ML estimates for real and hypothetical materials.

With ML-r2SCAN, we obtain for Ca3Ga2Ge2 [Immm] a cohesive energy of 3.50 eV/atom.
With ML-r2SCAN, we obtain for BaGdO2F [Imma] a distance to the next valence band of 0.072 eV.
With ML-r²SCAN+rVV10, we obtain for InCs2CuSe4 [I-4] (at 300 kelvin) a tunnelling percent of conductivity of 13.7.
Calculations on La3Na2Ga3 [P-62m] with ML-r2SCAN yield an interband ε2 (0.5 eV) of 53.
Calculations on Ti2MnNiPd2Ga2 [P-4m2] with ML-r2SCAN yield a sunlight absorbed by an opaque piece of 46.5 %.
With ML-r2SCAN, we obtain for HfBe2Hg2Se3O4 [Pna21] a largest harvesting figure of 0.69 GPa.
With ML-r²SCAN+U shifted to the HSE06 gap, we obtain for CaZnRhF6 [C2/c] a refractive index at long wavelengths of 1.560.
Calculations on ordered ZnSn0.5Si0.5P2 [I-4] with ML-r²SCANh yield a predicted least direct gap of 2.18 eV.
Calculations on NiV(LaS3)2 [P-1] with ML-r²SCAN+U yield an elastic constant (C11) of 107 GPa.
Calculations on Li2InSnBO6 [Cm] with ML-r²SCAN+rVV10 yield a net moment of 0.000 μB/atom.
Calculations on Ga incorporated on the Sc sublattice (Ga_Sc) in Sc2Se3 (scandium(III) selenide) [C2/m] with ML-r²SCAN with HSE06 band edges (remark: further charges may be stable) yield a transition level below conduction band (0/-1) of 0.01 eV.
With ML-r2SCAN, we obtain for WReFeB6 [Pnma] a reflectance (550 nm) of 48.5 %.
With ML-r2SCAN, we obtain for YCo2Zn4 [I4/mmm] a largest spin moment within a sphere of 1.85 μB.
Calculations on Sn2PdAl2 [P4/mmm] with ML-r2SCAN yield a mean interband ε2 from 800 to 2500 nm of 45.3.
Calculations on Sn3SiO8 [Immm] with ML-HSE06 yield a birefringence of 0.087.
With ML-r²SCAN + spin-orbit coupling, we obtain for HgMgS2 [Pna21] a valence spin splitting of 0.21 meV.
With ML-HSE06, we obtain for C4H7HgIN2OS2 [P21/c] a predicted least direct gap of 3.93 eV.
With ML-r2SCAN, we obtain for the (101) surface plane of RuP2 (ruthenium diphosphide) [Pnnm] a tensile surface stress averaged over directions of 0.61 N/m.
With ML-r2SCAN, we obtain for HoIr2Ga2 [I4/mmm] a resistivity times mean free path along worst axis of 15.8 ×10⁻¹⁶ Ω m².
With ML-r²SCAN+rVV10 and HSE06, we obtain for C10H10O2S2 [P21] an ionic permittivity of 0.72.
With ML-r2SCAN, we obtain for RhAgZn2 [P4/mmm] an absorption of a small sphere in water (400 to 700 nm) of 20.9 μm²/μm³.
With ML-r2SCAN, we obtain for ScTa2Co3 [P4/mmm] a resistivity times mean free path along best axis of 14.4 ×10⁻¹⁶ Ω m².
With ML-r²SCAN+U and HSE06, we obtain for CuVOF4 [Fdd2] a size of hydrostatic d of 4.64 pC/N.
Calculations on K3BeH5 [I4/mcm] with ML-r2SCAN yield a hole density of states mass of 1.71 m_e.